Formula  Space group  Method  Estimated band gap [eV]
Li31PdO8SeCl15  Cm  ML-HSE06  2.7
BePb2BrF5  P-3m1  ML-HSE06  4.7
MgZrSe3  R-3  ML-HSE06  1.8
Na2CeThCl8  P63/m  ML-HSE06  3.5
La35YMo6O72  P1  ML-HSE06  3.7
Rb3GaBi2  Ibam  ML-HSE06  0.5
monoclinic LiCuAl2S4  Pc  an ML model of an optimally tuned hybrid with spin-orbit coupling  4.6
triclinic C11H12FNO3  P-1  ML-HSE06  3.9
orthorhombic germanium monosulfide  Cmc21  ML-HSE06  1.4
trigonal thallous selenide  P-3m1  ML-HSE06+D3  0.0
rhombohedral Th3Ga2S2  R-3m  ML-HSE06  0.0
monoclinic Y3Ti3O8Se2  P21/m  ML-HSE06  1.7
tetragonal YBiCu2O2Se2  P4mm  ML-HSE06  1.2
triclinic LaSiAsS6  P-1  ML-HSE06  2.7
Ni3GeO  I4/mcm  ML-HSE06  0.0
tetragonal AgBi2CuO2S2  P-4m2  ML-HSE06  1.5
monoclinic Rb9NaSi12Ag2  Cm  ML-HSE06  1.9
N-phase sodium niobium oxide  -  ML-HSEsol  4.4
orthorhombic In2BiSbS6  Amm2  ML-G0W0 with spin-orbit coupling  1.8
rhombohedral Ga3VO6  R-3  ML-HSE06  3.1
orthorhombic CsCoAlF6  Pmm2  ML-HSE06  5.1
tetragonal In4AlP5  I-4  ML-HSEsol  1.9
Hg15ZnGe16Sb31P  P1  ML-HSEsol  0.1
triclinic C18H22CuN4O8  P-1  ML-HSE06  3.7